Machine-learning estimates, not calculations

A Cu interstitial paired with a Cu interstitial in monoclinic ZrO₂ was studied in ML-HSE, where its pairing energy for Fermi level at the conduction band minimum (energy released on pairing) equals 0.45 eV. Within ML-estimated HSE, a Li-for-Ga substitution paired with a Zn-for-Ga substitution in zinc-blende GaSb (F4̄3m) is found to have a pairing energy for Li(Ga)′′ + Zn(Ga)′ + h⁺ -> (Li(Ga)–Zn(Ga))′′ (energy released on pairing) of -0.21 eV. A C-for-O substitution paired with a W-for-Hf substitution in monoclinic HfO₂ was studied in ML-HSE, where its pairing energy for C(O)•••••• + W(Hf)•• -> (C(O)–W(Hf))•••••••• (energy released on pairing) equals -2.31 eV. A N-for-O substitution paired with a Nb-for-La substitution in hexagonal La₂O₃ was studied in surrogate HSE, where its pairing energy for N(O)′ + Nb(La)• -> (N(O)–Nb(La))× (energy released on pairing) equals 0.73 eV. Within surrogate HSE, a Ca-for-Ga substitution paired with a H interstitial in zinc-blende GaAs is found to have a pairing energy for Ca(Ga)′ + Hᵢ• -> (Ca(Ga)–Hᵢ)× (energy released on pairing) of 0.79 eV. Al on Si's site next to Sb on Si's site in alpha-quartz SiO2 (P3221) was studied in estimated HSE, where its pairing energy for Al(Si)′ + Sb(Si)′ -> (Al(Si)–Sb(Si))′′ (energy released on pairing) equals -0.72 eV. Within ML-HSE, an Ag-for-Al substitution paired with the N self-interstitial in wurtzite AlN (P6₃mc) is found to have a pairing energy for Ag(Al)′′ + Nᵢ′ -> (Ag(Al)–Nᵢ)′′′ (energy released on pairing) of -0.87 eV. Within ML-estimated HSE, a Cr interstitial paired with a Cu interstitial in alpha-GaN (remark: shallow levels aren't counted) is found to have a (3+/2+) level relative to the valence band maximum of 1.18 eV. Ga hopping between interstitial positions in orthorhombic YF₃ (Pnma) (q = +3) was studied in estimated r²SCAN, where its migration barrier equals 1.58 eV. Lu on Si's site next to a vacancy of O in Si2N2O (Cmc21) was studied in surrogate HSE, where its pairing energy for neutral pair from neutral constituents (energy released on pairing) equals 2.55 eV. A Ba-for-Zn substitution paired with a S-for-Se substitution in zinc-blende ZnSe was studied in estimated HSE, where its pairing energy for neutral pair from neutral constituents (energy released on pairing) equals 0.21 eV. Within surrogate HSE, Sn hopping between interstitial positions in zinc-blende ZnS (F4̄3m) (q = 0) is found to have a migration barrier of 0.76 eV. A Be interstitial paired with a Fe interstitial in cubic InP (F4̄3m) was studied in surrogate HSE, where its pairing energy for neutral pair from neutral constituents (energy released on pairing) equals 0.52 eV. An As-for-Si substitution paired with a Sb-for-C substitution in 4H-SiC was studied in ML-predicted HSE (remark: shallow levels aren't counted), where its (2+/0) level's depth below the conduction band minimum equals 0.38 eV. Within ML-HSE, vacancy-mediated Na diffusion on the B sublattice in zinc-blende BN (F4̄3m) (q = -5) is found to have a migration barrier of 3.31 eV. Au migration by the interstitial mechanism in Al2O3 (R-3c) (corundum, charge +2) was studied in ML-HSE, where its migration barrier equals 1.96 eV. Within estimated HSE, a Ge-for-Cd substitution paired with a Zn-for-Cd substitution in zinc-blende CdTe is found to have a pairing energy for Fermi level in the middle of the gap (energy released on pairing) of 0.08 eV. Within ML-r²SCAN, Sc migration by the interstitial mechanism in ZrSiO4 (I41/amd) (zircon-type, charge +3) is found to have a migration barrier of 0.57 eV. Within ML-predicted r²SCAN, Re hopping between interstitial positions in zinc-blende BAs (F4̄3m) (q = 0) is found to have a migration barrier of 2.07 eV. Zn on Ge's site next to interstitial O in diamond-cubic Ge (Fd-3m) was studied in ML-predicted HSE, where its pairing energy for Zn(Ge)′′ + Oᵢ× + 2 h⁺ -> (Zn(Ge)–Oᵢ)× (energy released on pairing) equals 0.21 eV. Ta on Be's site next to interstitial Cu in wurtzite BeO (P63mc) was studied in ML-HSE, where its pairing energy for Fermi level at the conduction band minimum (energy released on pairing) equals 0.73 eV. Within estimated HSE, substitutional Sr paired with a Mn interstitial in diamond cubic Si is found to have a pairing energy for neutral pair from neutral constituents (energy released on pairing) of 1.92 eV. Within surrogate HSE, a K-for-Si substitution paired with a Mg-for-Si substitution in beta-Si₃N₄ (P6₃/m) is found to have a pairing energy for Fermi level at the conduction band minimum (energy released on pairing) of -2.14 eV. Within estimated HSE, Al on Mg's site next to Hf on Mg's site in MgO (Fm-3m) is found to have a pairing energy for Fermi level at the conduction band minimum (energy released on pairing) of 0.39 eV.